{"formula": "Sc-Zr-Ti compound Sc2ZrTi4", "sg": "I4/mmm", "xc": "ML-r2SCAN", "resistivity times mean free path along best axis [×10⁻¹⁶ Ω m²]": 15.2}
{"formula": "GaCoPtRh3", "sg": "P4/mmm", "xc": "ML-r2SCAN", "predicted band gap with spin-orbit coupling [eV]": 0.00}
{"formula": "Mg-Fe-Al compound Mg6Fe2Al", "sg": "Immm", "xc": "ML-r2SCAN", "elastic constant (C44) [GPa]": 34.1}
{"formula": "Y5Al5ZnCoCu", "sg": "I4mm", "xc": "ML-r2SCAN", "elastic constant (C33) [GPa]": 120}
{"formula": "Bi8Au", "sg": "P-3m1", "xc": "ML-r2SCAN", "elastic constant (C13) [GPa]": 37}
{"formula": "Lu6Zr3ScNi13Ge13", "sg": "P63/mmc", "xc": "ML-r2SCAN", "elastic constant (C12) [GPa]": 95}
{"formula": "potassium chromium zirconium sulfide (KCrZrS4)", "sg": "I222", "xc": "ML-r2SCAN", "magnetisation [T]": 0.017}
{"formula": "KAl2In3Sb4P8", "sg": "Pnma", "xc": "ML-r²SCAN+rVV10 and r²SCAN", "hole polaron mass [m_e]": 0.69}
{"formula": "barium calcium zinc fluoride (BaCaZn2F8)", "sg": "I-4", "xc": "ML-r2SCAN", "largest clamped film e31f [C/m²]": 0.37}
{"formula": "Ca3AgAs", "sg": "Pmmn", "xc": "ML-r²SCAN+rVV10", "elastic constant (C66) [GPa]": 23.4}
{"formula": "yttrium tin sulfide (YSn4S5)", "sg": "I4/m", "xc": "ML-r2SCAN", "cohesive energy [eV/atom]": 4.00}
{"formula": "strontium vanadium nitride (Sr3V3N7)", "sg": "P2/c", "xc": "ML-r2SCAN", "predicted gap slope with log volume [eV]": -0.22}
{"formula": "HgInGaSe2S2", "sg": "C2", "xc": "ML-r²SCAN shifted to the HSE06 gap", "efficiency of an ideal solar cell 0.5 μm thick by direct absorption [%]": 21.8}
{"formula": "In10Si4NiPt3Rh4", "sg": "P4mm", "xc": "ML-PBEsol", "Young's modulus [GPa]": 120}
{"formula": "ZnCu2Cl3F6", "sg": "P321", "xc": "ML-r2SCAN", "vibrational free energy (200 K) [meV/atom]": 25.4}
{"formula": "Li4K2CuSi2O8", "sg": "P42/mnm", "xc": "ML-r2SCAN", "vibrational free energy (100 K) [meV/atom]": 76.1}